Estimates, from a fitted model

# ML-estimated energy gap [electron-volts]; ML-estimated highest phonon frequency [wavenumbers]
BaInCuS3 = 2.24 322
Si0.75Ge0.25O2 = 7.32 1158
Zr0.39Ti0.61Se3 = 0.71 346
ZnO0.8N0.2 = 2.69 690
Ca2LaNbO6 = 4.05 750
VK3Se4 = 1.82 374
Tl3Sb0.2Pr1.8Cl9 = 3.88 244
Bi2SbSe2 = 0.34 173
CsBaAs0.3P0.7S4 = 3.33 579
Li0.45Ag0.05GePb1.75S4 = 2.00 475
Fe1.8297Ga0.0963P0.0443O3 = 2.29 730
CrOsO3.8In0.2 [C2/m, monoclinic] = 0.33 752
KLa0.8Sm0.2GeS4 = 3.23 426
LiB6As = 2.74 993
Mg2S3 = 3.32 440
K6TiTlSb4 [Pnma, orthorhombic] = 0.84 268